Within ML-HSE06 hybrid DFT, oxygen at the arsenic position in Ba₂MnAs₂ (Ibam, #72) (remark: further charges may be stable) is found to have an ε(+1/0) − Ev of 1.10 eV.
Sc in dilute solid solution in hafnium (Hf) (P6₃/mmc, #194) was studied in ML-r2SCAN meta-GGA, where its dissolution energy from the elemental solute equals 0.02 eV.